Surrogate-model predictions

1. half-Heusler DyNiSb(110)/cubic carbon(110): estimated r²SCAN+rVV10 W_sep 3.1 J/m²
2. cerium(111)/zirconia(210) (polar orthorhombic hafnia structure) interface: estimated r²SCAN+rVV10 (remark: this method failed a lab check: a work of adhesion's change between two substrates) W_sep 1.82 J/m²